Predictions of a model fitted to DFT for materials that may not exist (not first-principles results)

1. Sr2Pd6Si (strontium palladium silicide) in R-3m, neutral Vac_{Sr}, at the Sr-rich extreme: ML-r2SCAN meta-GGA E_form 3.0 eV
2. Hf4Cd8Ga4BiP7S8 in P1, neutral Bi vacancy, Bi-rich: ML-r2SCAN meta-GGA E_form 0.8 eV
3. Hg2GeTe4 in I-4, neutral Vac_{Te}, at the Te-rich extreme: ML-r²SCAN+rVV10 E_form 1.3 eV
4. Ag-Au-Zn-Al compound AgAuZnAl in F-43m, neutral Vac_{Ag}, at the Ag-rich extreme: ML-r2SCAN meta-GGA E_form -0.1 eV
5. TlHf2N3 (thallium hafnium nitride) in P-3m1, neutral Vac_{N}, at the N-rich extreme: ML-r2SCAN meta-GGA E_form 3.3 eV
6. Ti3GeO8 in P2/m, neutral O vacancy, O-rich: ML-r2SCAN meta-GGA E_form 4.4 eV
7. NiFe5O9 (nickel iron oxide) in P-1, neutral Vac_{O}, at the O-rich extreme: ML-r2SCAN meta-GGA E_form 2.9 eV
8. C16H13ClO2 in P2_1, neutral Vac_{H}, at the H-rich extreme: ML-r2SCAN meta-GGA E_form 1.8 eV
9. OsSiAsP in Pnma, neutral Vac_{P}, at the P-rich extreme: ML-r2SCAN meta-GGA E_form 3.9 eV
10. Ba5I2O12 in Pnma, neutral Vac_{O}, at the O-rich extreme: ML-r2SCAN meta-GGA E_form 1.8 eV
11. BaPt2Ge2 (barium platinum germanide) in P-1, neutral Vac_{Ge}, at the Ge-rich extreme: ML-r2SCAN meta-GGA E_form 1.8 eV
12. Nb5Si3 (niobium silicide) in I4/mcm, neutral Vac_{Si}, at the Si-rich extreme: ML-r2SCAN meta-GGA E_form 3.4 eV
13. W-Fe-Pt compound WFePt2 in Cmcm, neutral Vac_{Fe}, at the Fe-rich extreme: ML-r2SCAN meta-GGA E_form 1.4 eV
14. Zr4In4Fe9N6 (zirconium indium iron nitride) in P2/m, neutral Vac_{Fe}, at the Fe-rich extreme: ML-r2SCAN meta-GGA E_form 0.3 eV
15. Ni6NdB5N in Pmm2, neutral Vac_{B}, at the B-rich extreme: ML-r2SCAN meta-GGA E_form 0.9 eV
16. Ge4Te3Se in Pmm2, neutral Te vacancy, Te-rich: ML-r²SCAN+rVV10 E_form 1.8 eV